Estimates, from a fitted model

ML-estimated bulk modulus K [GPa]
TeMoS4 is 24.5
Gd5(SnP)2 is 67
Mo3P7 is 206
In2C2O7 (space group No. 12) is 111
Re3O is 352
CaTl2BrF3 is 26.3
HgC2 is 43.3
MoNbCr is 238
PbC2Se2N2 is 18.0
CeGeO4 (space group No. 141) is 165
CrS0.8BrO0.2 (space group No. 59) is 19.2
B0.96Ga0.04N is 214
Eu2Hf2O7 is 180
ZnMn2O3.96S0.04 is 182
CoIO is 32.4
Ca2GaN is 59
Lu2MgGe2 is 83
Er2Sn2S7 is 68
Dy3Ag4P3S14 is 49.4
Ni2Mo3C0.5N0.5 is 339
PbC6SCl2O3 (space group No. 2) is 15.1
KSmTeO4 is 45.3
YbZn2Te2 is 44.4
YbIrSn2 is 100
Ti3Si0.73Ge0.27C2 is 177
Gd2Ga6Ge3 is 77
Mn2V2Se7 is 39.7
BaCu2(VS4)2 is 34.6
CaLaTiFeS6 is 66
Cs0.83Mn0.86Zn0.86Se2 is 24.9
SiB is 152
Nb3N2 is 280